Rough figures, taken from calculations and perturbed at random.

In approximate r2SCAN+rVV10 with HSE06 band edges, the conduction offset (film less substrate) associated with a film of rhombohedral Al$_6$Ge$_5$(11$\bar{2}$0) on rhombohedral Th$_3$N$_4$(0001) is about 0.13 eV.
At the approximate r2SCAN+rVV10 with HSE06 band edges level, the conduction offset (film less substrate) for a film of rhombohedral AlF$_3$(10$\bar{1}$4) on rhombohedral SrCN$_2$(01$\bar{1}$2) is 1.06 eV.
The approximate r2SCAN+rVV10 with HSE06 band edges value of the conduction offset (film less substrate) for a film of orthorhombic perovskite BaTiO$_3$(100) on cubic HfPdSn(100) is -0.57 eV.
If approximate r2SCAN+rVV10 with HSE06 band edges is used for a film of tetragonal AgInS$_2$(101) on cubic Mg$_2$Si(110), the resulting conduction offset (film less substrate) is -0.28 eV.
We report the approximate r2SCAN+rVV10 with HSE06 band edges conduction offset (film less substrate) for a film of orthorhombic perovskite NaMgF$_3$(001) on orthorhombic Si$_2$N$_2$O(110) as about -0.9 eV.
The short answer is that the approximate r2SCAN+rVV10 with HSE06 band edges conduction offset (film less substrate) for Ag2O(100) with a BaSnF6(01-12) overlayer is about 1.7 eV.
In the case of a film of zircon-type HfSiO$_4$(110) on tetragonal MnF$_2$(101), the conduction offset (film less substrate) from approximate r2SCAN+rVV10 with HSE06 band edges is about 1.1 eV.
In approximate r2SCAN+rVV10 with HSE06 band edges, the conduction offset (film less substrate) associated with a film of 6H SiC(0001)B on monoclinic SrBiO$_3$(011) is 2.39 eV.
Method: approximate r2SCAN+rVV10 with HSE06 band edges; property: conduction offset (film less substrate); structure: Pmc21 ScAlN2(110) [wurtzite (10-10)] on Fd-3m Lu2Ti2O7(110); value: about 1.65 eV.
Going by approximate r2SCAN+rVV10 with HSE06 band edges, the conduction offset (film less substrate) for a film of emplectite BiCuS$_2$(001) on SnSe(010) (Cmcm) should be -0.50 eV.
Note that the approximate r2SCAN+rVV10 with HSE06 band edges conduction offset (film less substrate) for a film of NaCl-type KH(110) on orthorhombic Ca$_3$GeO(121) is -0.06 eV.
The conduction offset (film less substrate) for P21/m HfSe3(001) on C2/c YNbO4(010), according to approximate r2SCAN+rVV10 with HSE06 band edges, is about -1.85 eV.
The value we adopt for the approximate r2SCAN+rVV10 with HSE06 band edges conduction offset (film less substrate) of a film of orthorhombic GeS(001) on tetragonal CuBSe$_2$(101) is about -0.44 eV.
For the conduction offset (film less substrate) of a film of orthorhombic GeS(100) on cubic TlBr(110), approximate r2SCAN+rVV10 with HSE06 band edges yields about 0.65 eV.
Result for a film of cubic SrF$_2$(111) on trigonal MgAl$_2$C$_2$(0001), approximate r2SCAN+rVV10 with HSE06 band edges level, conduction offset (film less substrate): about -0.9 eV.
